Surrogate-model predictions for known or invented materials:

When FeSe4 [P4/mcc] is calculated with ML-r2SCAN, the max. plasma freq. is 2.43 eV. We ran ML-r2SCAN on Ti4PC2 [R-3m, No. 166] and found that its max. plasma freq. is 3.05 eV. When BaTi2Cu10 [Fmmm] is calculated with ML-r2SCAN, the max. plasma freq. is 3.36 eV. We ran ML-r2SCAN on PdMoHf2 [P4/mmm, No. 123] and found that its max. plasma freq. is 5.12 eV.